Approximate values from a learned model for real and hypothetical materials (not simulated directly).

Compound & Space group & Theory & Cohesive energy with SOC [eV per atom] \\
\hline
tetragonal BaAuSnGe$_2$ (barium gold tin germanide) & I4mm & ML-DFT-r2SCAN & 3.7 \\
tetragonal YbRhCu$_5$ intermetallic & P4/mmm & ML-DFT-r2SCAN & 4.0 \\
BaClIn2Sn2 & P-3m1 & ML-DFT-r2SCAN & 3.0 \\
Ba2PdAl2 & R-3m & ML-DFT-r2SCAN & 3.6 \\
HfNb12In3 & P4/mmm & ML-DFT-r2SCAN & 5.6 \\
cubic ordered InSb$_{0.125}$As$_{0.875}$ & F$\bar{4}$3m & ML-r2SCAN+rVV10 & 3.1 \\
cubic LaPdAu$_4$ intermetallic & F$\bar{4}$3m & ML-DFT-r2SCAN & 4.3 \\
HfZrBAu & P-6m2 & ML-DFT-r2SCAN & 6.0 \\
tetragonal Sr$_2$Pd$_4$GaSb$_3$ (strontium palladium gallium antimonide) & P$\bar{4}$m2 & ML-DFT-r2SCAN & 3.9 \\
Ba3PbBr8 & I4/mmm & ML-r2SCAN+rVV10 & 3.7 \\
orthorhombic W$_3$Nb$_5$ intermetallic & Pmm2 & ML-DFT-r2SCAN & 6.9 \\
hexagonal Y$_2$Nb$_3$Fe$_8$Au$_3$ intermetallic & P6/mmm & ML-DFT-r2SCAN & 4.8 \\